Learned estimates of DFT results

Calculations on monoclinic La2Er2Na2TeO10 (P2_1/c, monoclinic) with ML-r2SCAN yield a high-frequency edge of the phonon DOS of 744 cm^-1.
Calculations on MgSb2Se4 (P42/mbc) with ML-r2SCAN yield a high-frequency edge of the phonon DOS of 292 cm^-1.
Calculations on monoclinic TaFeMn2O6 (Cc, monoclinic) with ML-r2SCAN+U yield a high-frequency edge of the phonon DOS of 780 cm^-1.
With ML-r2SCAN, we obtain for cubic trizinc diphosphide (Ia-3, cubic) a high-frequency edge of the phonon DOS of 353 cm^-1.
With ML-r2SCAN+rVV10, we obtain for monoclinic Rb5KAs2H2S5 (C2, monoclinic) a high-frequency edge of the phonon DOS of 1702 cm^-1.
With ML-r2SCAN+U, we obtain for monoclinic BaCr5Si4PbO17 (P2, monoclinic) a high-frequency edge of the phonon DOS of 1068 cm^-1.
With ML-r2SCAN, we obtain for triclinic AuZnF4 (P-1, triclinic) a high-frequency edge of the phonon DOS of 544 cm^-1.
Calculations on rhombohedral MoTeO6 (R-3, rhombohedral) with ML-r2SCAN yield a high-frequency edge of the phonon DOS of 939 cm^-1.
With ML-r2SCAN, we obtain for hexagonal Pt2Ti (P6_222, hexagonal) a high-frequency edge of the phonon DOS of 277 cm^-1.
Calculations on tetragonal MnFe8 (I4/mmm, tetragonal) with ML-r2SCAN yield a high-frequency edge of the phonon DOS of 307 cm^-1.
Calculations on orthorhombic PtCs2S2 (Cmc2_1, orthorhombic) with ML-r2SCAN yield a high-frequency edge of the phonon DOS of 345 cm^-1.
Calculations on trigonal SnK2Cs4Ge2Se6S18 (P-3, trigonal) with ML-r2SCAN+rVV10 yield a high-frequency edge of the phonon DOS of 453 cm^-1.
Calculations on CsPbIO6 (P6322) with ML-r2SCAN yield a high-frequency edge of the phonon DOS of 695 cm^-1.
Calculations on trigonal CsAs3Se2 (P-3m1, trigonal) with ML-r2SCAN+rVV10 yield a high-frequency edge of the phonon DOS of 289 cm^-1.
With ML-r2SCAN+rVV10, we obtain for trigonal ThAgKCl6 (P-31c, trigonal) a high-frequency edge of the phonon DOS of 287 cm^-1.
With ML-r2SCAN, we obtain for orthorhombic Ni2Sc5H3O13 (Pmn2_1, orthorhombic) a high-frequency edge of the phonon DOS of 3389 cm^-1.
Calculations on trigonal BiHgF7 (P31m, trigonal) with ML-r2SCAN yield a high-frequency edge of the phonon DOS of 590 cm^-1.
Calculations on orthorhombic Sn2Ti (Cmcm, orthorhombic) with ML-r2SCAN yield a high-frequency edge of the phonon DOS of 244 cm^-1.
With ML-r2SCAN, we obtain for La2MgNi3Sb4 (P-4m2) a high-frequency edge of the phonon DOS of 263 cm^-1.
Calculations on cubic manganese monoselenide (Fm-3m, cubic) with ML-r2SCAN+rVV10 yield a high-frequency edge of the phonon DOS of 229 cm^-1.
Calculations on orthorhombic CrMn2Li5BaO10 (I222, orthorhombic) with ML-r2SCAN yield a high-frequency edge of the phonon DOS of 778 cm^-1.
With ML-r2SCAN, we obtain for monoclinic W2DyRbO8 (P2/c, monoclinic) a high-frequency edge of the phonon DOS of 967 cm^-1.
Calculations on monoclinic Al3Zr3N (P2/m, monoclinic) with ML-r2SCAN yield a high-frequency edge of the phonon DOS of 572 cm^-1.
Calculations on CuAuF4 (P-1) with ML-r2SCAN yield a high-frequency edge of the phonon DOS of 565 cm^-1.
Calculations on rhombohedral MgBaTe2 (R-3m, rhombohedral) with ML-r2SCAN+rVV10 yield a high-frequency edge of the phonon DOS of 232 cm^-1.
With ML-r2SCAN+U, we obtain for tetragonal HfCuF6 (I4/mmm, tetragonal) a high-frequency edge of the phonon DOS of 702 cm^-1.
With ML-r2SCAN+rVV10, we obtain for monoclinic Cs2GeSe4 (C2/m, monoclinic) a high-frequency edge of the phonon DOS of 337 cm^-1.
Calculations on triclinic Al7Mn3O13I (P-1, triclinic) with ML-r2SCAN+U yield a high-frequency edge of the phonon DOS of 865 cm^-1.
Calculations on monoclinic Ti10Co2Si3Ru6 (C2/m, monoclinic) with ML-r2SCAN yield a high-frequency edge of the phonon DOS of 395 cm^-1.
With ML-r2SCAN+rVV10, we obtain for K2SnAs2S6 (P-3) a high-frequency edge of the phonon DOS of 407 cm^-1.
With ML-r2SCAN+rVV10, we obtain for hexagonal CuY3GeS7 (P6_3, hexagonal) a high-frequency edge of the phonon DOS of 446 cm^-1.
With ML-r2SCAN+U, we obtain for monoclinic CrSO3 (P2_1/c, monoclinic) a high-frequency edge of the phonon DOS of 1080 cm^-1.